Machine-learning estimates, not calculations

{"compound": "fcc Al(111)/trigonal Li2ZrF6(20-21) junction", "method": "ML-predicted r2SCAN+rVV10", "remark": "this method failed a lab check: work of separation", "work of separation [J/m^2]": 0.2}
{"compound": "tetragonal CuGaSe2(110)/tetragonal ZnSiAs2(110) junction", "method": "ML-predicted r2SCAN+rVV10", "work of separation [J/m^2]": 1.4}